Learned estimates of DFT results for known or invented materials

Formula & Theory & Remark & Result \\
\hline
Al0.75Ga0.25As0.5625P0.4375/In0.5Al0.1875Ga0.3125P on InP(110) & ML-HSE06 + SOC & this method failed a lab check & conduction band step from Al₀.₇₅Ga₀.₂₅As₀.₅₆₂₅P₀.₄₃₇₅ to In₀.₅Al₀.₁₈₇₅Ga₀.₃₁₂₅P -0.09 eV \\
junction between In₀.₂₅Ga₀.₇₅As₀.₆₈₇₅Sb₀.₃₁₂₅ and Zn₀.₀₆₂₅Cd₀.₃₁₂₅Mg₀.₆₂₅Se, strained to InP (001) & ML-HSE06 + SOC & this method failed a lab check & conduction band step from In₀.₂₅Ga₀.₇₅As₀.₆₈₇₅Sb₀.₃₁₂₅ to Zn₀.₀₆₂₅Cd₀.₃₁₂₅Mg₀.₆₂₅Se 0.38 eV \\
junction between Al₀.₁₂₅Ga₀.₈₇₅As₀.₃₇₅Sb₀.₆₂₅ and AlAs₀.₅Sb₀.₅, strained to ZnS₀.₂₅Te₀.₇₅ (110) & ML-HSE06 + SOC & this method failed a lab check & conduction band step from Al₀.₁₂₅Ga₀.₈₇₅As₀.₃₇₅Sb₀.₆₂₅ to AlAs₀.₅Sb₀.₅ 0.19 eV \\
junction between In₀.₂₅Ga₀.₇₅Sb and Zn₀.₈₁₂₅Cd₀.₁₈₇₅Te, strained to In₀.₂₅Ga₀.₇₅Sb (001) & ML-HSE06 + SOC & this method failed a lab check & conduction band step from In₀.₂₅Ga₀.₇₅Sb to Zn₀.₈₁₂₅Cd₀.₁₈₇₅Te 0.66 eV \\
junction between Ge and In₀.₃₁₂₅Al₀.₆₈₇₅P, strained to InP (001) & ML-HSE06 + SOC & this method failed a lab check & conduction band step from Ge to In₀.₃₁₂₅Al₀.₆₈₇₅P 0.28 eV \\
In0.1875Al0.125Ga0.6875As/GaAs0.375P0.625 on In0.25Ga0.75As(001) & ML-HSE06 + SOC & this method failed a lab check & conduction band step from In₀.₁₈₇₅Al₀.₁₂₅Ga₀.₆₈₇₅As to GaAs₀.₃₇₅P₀.₆₂₅ 0.25 eV \\
junction between GaP₀.₄₃₇₅Sb₀.₅₆₂₅ and Ge, strained to InP₀.₈₁₂₅Sb₀.₁₈₇₅ (001) & ML-HSE06 + SOC & this method failed a lab check & conduction band step from GaP₀.₄₃₇₅Sb₀.₅₆₂₅ to Ge -0.51 eV \\
junction between Mg₀.₁₂₅Zn₀.₈₇₅O and In₀.₃₁₂₅Al₀.₆₈₇₅N, strained to AlN (0001) & ML-HSE06 + SOC & this method failed a lab check & conduction band step from Mg₀.₁₂₅Zn₀.₈₇₅O to In₀.₃₁₂₅Al₀.₆₈₇₅N -0.06 eV \\
junction between AlAs₀.₈₇₅Sb₀.₁₂₅ and Al₀.₆₂₅Ga₀.₃₇₅As₀.₄₃₇₅Sb₀.₅₆₂₅, strained to In₀.₉₆₂Ga₀.₀₃₈P (001) & ML-HSE06 + SOC & this method failed a lab check & conduction band step from AlAs₀.₈₇₅Sb₀.₁₂₅ to Al₀.₆₂₅Ga₀.₃₇₅As₀.₄₃₇₅Sb₀.₅₆₂₅ 0.42 eV \\
junction between In₀.₁₂₅Al₀.₅Ga₀.₃₇₅As and In₀.₃₁₂₅Al₀.₆₈₇₅As, strained to In₀.₃Ga₀.₇As (110) & ML-HSE06 + SOC & this method failed a lab check & conduction band step from In₀.₁₂₅Al₀.₅Ga₀.₃₇₅As to In₀.₃₁₂₅Al₀.₆₈₇₅As 0.17 eV \\
junction between In₀.₈₇₅Ga₀.₁₂₅P and Cd₀.₃₇₅Mg₀.₆₂₅S₀.₈₇₅Te₀.₁₂₅, strained to InP (110) & ML-HSE06 + SOC & this method failed a lab check & conduction band step from In₀.₈₇₅Ga₀.₁₂₅P to Cd₀.₃₇₅Mg₀.₆₂₅S₀.₈₇₅Te₀.₁₂₅ 0.36 eV \\
Hg0.125Mg0.875Se0.25Te0.75/In0.875Al0.125Sb on CdTe(001) & ML-HSE06 + SOC & this method failed a lab check & conduction band step from Hg₀.₁₂₅Mg₀.₈₇₅Se₀.₂₅Te₀.₇₅ to In₀.₈₇₅Al₀.₁₂₅Sb -0.60 eV \\
junction between GaAs and In₀.₃₇₅Ga₀.₆₂₅As₀.₂₅P₀.₇₅, strained to InP (110) & ML-HSE06 + SOC & this method failed a lab check & conduction band step from GaAs to In₀.₃₇₅Ga₀.₆₂₅As₀.₂₅P₀.₇₅ 0.16 eV \\
junction between In₀.₅Al₀.₅As₀.₇₅Sb₀.₂₅ and InAs₀.₃₁₂₅P₀.₆₈₇₅, strained to InAs₀.₆₈₇₅P₀.₃₁₂₅ (110) & ML-HSE06 + SOC & this method failed a lab check & conduction band step from In₀.₅Al₀.₅As₀.₇₅Sb₀.₂₅ to InAs₀.₃₁₂₅P₀.₆₈₇₅ -0.43 eV \\
junction between Si₀.₇₈₁₂₅Ge₀.₂₁₈₇₅ and Si₀.₈₁₂₅Ge₀.₁₈₇₅, strained to Si (110) & ML-HSE06 + SOC & this method failed a lab check & conduction band step from Si₀.₇₈₁₂₅Ge₀.₂₁₈₇₅ to Si₀.₈₁₂₅Ge₀.₁₈₇₅ -0.01 eV \\
In0.6875Ga0.3125P0.9375Sb0.0625/ZnS0.75Se0.25 on CdS(001) & ML-HSE06 + SOC & this method failed a lab check & conduction band step from In₀.₆₈₇₅Ga₀.₃₁₂₅P₀.₉₃₇₅Sb₀.₀₆₂₅ to ZnS₀.₇₅Se₀.₂₅ 0.32 eV \\
junction between GaP₀.₂₅Sb₀.₇₅ and AlAs₀.₆₈₇₅Sb₀.₃₁₂₅, strained to InP (110) & ML-HSE06 + SOC & this method failed a lab check & conduction band step from GaP₀.₂₅Sb₀.₇₅ to AlAs₀.₆₈₇₅Sb₀.₃₁₂₅ 0.07 eV \\
junction between In₀.₁₂₅Ga₀.₈₇₅As and Ge₀.₈₇₅Sn₀.₁₂₅, strained to GaAs (001) & ML-HSE06 + SOC & this method failed a lab check & conduction band step from In₀.₁₂₅Ga₀.₈₇₅As to Ge₀.₈₇₅Sn₀.₁₂₅ 0.02 eV \\
junction between MgSe₀.₀₆₂₅Te₀.₉₃₇₅ and Hg₀.₆₈₇₅Cd₀.₃₁₂₅Te, strained to Hg₀.₄₃₇₅Cd₀.₅₆₂₅Te (001) & ML-HSE06 + SOC & this method failed a lab check & conduction band step from MgSe₀.₀₆₂₅Te₀.₉₃₇₅ to Hg₀.₆₈₇₅Cd₀.₃₁₂₅Te -1.58 eV \\
junction between Si₀.₁₂₅Ge₀.₈₇₅ and Si₀.₇₈₁₂₅Ge₀.₂₁₈₇₅, strained to Ge (110) & ML-HSE06 + SOC & this method failed a lab check & conduction band step from Si₀.₁₂₅Ge₀.₈₇₅ to Si₀.₇₈₁₂₅Ge₀.₂₁₈₇₅ -0.32 eV \\
junction between In₀.₁₂₅Ga₀.₈₇₅Sb and In₀.₈₁₂₅Al₀.₁₈₇₅As, strained to InAs₀.₈₁₂₅Sb₀.₁₈₇₅ (001) & ML-HSE06 + SOC & this method failed a lab check & conduction band step from In₀.₁₂₅Ga₀.₈₇₅Sb to In₀.₈₁₂₅Al₀.₁₈₇₅As -0.54 eV \\
junction between GaAs₀.₆₈₇₅Sb₀.₃₁₂₅ and GaAs₀.₈₁₂₅P₀.₁₂₅Sb₀.₀₆₂₅, strained to GaAs (001) & ML-HSE06 + SOC & this method failed a lab check & conduction band step from GaAs₀.₆₈₇₅Sb₀.₃₁₂₅ to GaAs₀.₈₁₂₅P₀.₁₂₅Sb₀.₀₆₂₅ -0.04 eV \\
In0.5Ga0.5As/AlAs0.25Sb0.75 on In0.625Al0.375Sb(001) & ML-HSE06 + SOC & this method failed a lab check & conduction band step from In₀.₅Ga₀.₅As to AlAs₀.₂₅Sb₀.₇₅ 1.16 eV \\
junction between Hg₀.₅₆₂₅Cd₀.₄₃₇₅Se and Hg₀.₆₂₅Cd₀.₃₇₅Se, strained to GaSb (001) & ML-HSE06 + SOC & this method failed a lab check & conduction band step from Hg₀.₅₆₂₅Cd₀.₄₃₇₅Se to Hg₀.₆₂₅Cd₀.₃₇₅Se -0.08 eV \\
junction between Al₀.₄₃₇₅Ga₀.₅₆₂₅As and Hg₀.₁₈₇₅Mg₀.₈₁₂₅S₀.₇₅Se₀.₂₅, strained to GaP (001) & ML-HSE06 + SOC & this method failed a lab check & conduction band step from Al₀.₄₃₇₅Ga₀.₅₆₂₅As to Hg₀.₁₈₇₅Mg₀.₈₁₂₅S₀.₇₅Se₀.₂₅ -0.43 eV \\
junction between In₀.₁₂₅Al₀.₇₅Ga₀.₁₂₅Sb and GaSb, strained to AlAs₀.₁₂₅Sb₀.₈₇₅ (001) & ML-HSE06 + SOC & this method failed a lab check & conduction band step from In₀.₁₂₅Al₀.₇₅Ga₀.₁₂₅Sb to GaSb -0.41 eV \\
junction between In₀.₆₈₇₅Ga₀.₃₁₂₅As and Si₀.₃₁₂₅Ge₀.₆₈₇₅, strained to GaAs (001) & ML-HSE06 + SOC & this method failed a lab check & conduction band step from In₀.₆₈₇₅Ga₀.₃₁₂₅As to Si₀.₃₁₂₅Ge₀.₆₈₇₅ 0.45 eV \\
junction between In₀.₂₅Ga₀.₇₅As₀.₄₃₇₅P₀.₅₆₂₅ and Zn₀.₃₇₅Cd₀.₆₂₅S, strained to GaAs (001) & ML-HSE06 + SOC & this method failed a lab check & conduction band step from In₀.₂₅Ga₀.₇₅As₀.₄₃₇₅P₀.₅₆₂₅ to Zn₀.₃₇₅Cd₀.₆₂₅S -0.38 eV \\
In0.5Ga0.5As/InAs0.8125Sb0.1875 on GaSb(001) & ML-HSE06 + SOC & this method failed a lab check & conduction band step from In₀.₅Ga₀.₅As to InAs₀.₈₁₂₅Sb₀.₁₈₇₅ -0.05 eV \\
junction between MgS₀.₆₂₅Se₀.₃₇₅ and In₀.₇₅Al₀.₀₆₂₅Ga₀.₁₈₇₅As₀.₃₇₅Sb₀.₆₂₅, strained to AlSb (001) & ML-HSE06 + SOC & this method failed a lab check & conduction band step from MgS₀.₆₂₅Se₀.₃₇₅ to In₀.₇₅Al₀.₀₆₂₅Ga₀.₁₈₇₅As₀.₃₇₅Sb₀.₆₂₅ -0.85 eV \\
AlAs0.5Sb0.5/In0.875Ga0.125P on AlAs0.4375Sb0.5625(110) & ML-HSE06 + SOC & this method failed a lab check & conduction band step from AlAs₀.₅Sb₀.₅ to In₀.₈₇₅Ga₀.₁₂₅P -0.75 eV \\
junction between In₀.₅₆₂₅Ga₀.₄₃₇₅As₀.₂₅P₀.₇₅ and Al₀.₃₁₂₅Ga₀.₆₈₇₅As, strained to InP (001) & ML-HSE06 + SOC & this method failed a lab check & conduction band step from In₀.₅₆₂₅Ga₀.₄₃₇₅As₀.₂₅P₀.₇₅ to Al₀.₃₁₂₅Ga₀.₆₈₇₅As 0.16 eV \\